formula, symmetry, case, theory, remark, result
trigonal Ba8Cu15NbO48, "P312, No. 149", -, ML-r²SCAN, -, formation enthalpy -1.09 eV atom⁻¹
Mn3F2, Fdd2, -, ML-HSE06, -, predicted E_g 0.23 eV
monoclinic BiN3O9, "Cc, No. 9", Zn at the Bi position, ML-DD-RSH-CAM, further charges may be stable, acceptor ionization energy (-/0) 2.43 eV
hexagonal Bi3Te, "P63/mmc, No. 194", (10-10) face, ML-r2SCAN+rVV10, -, WF 4.15 eV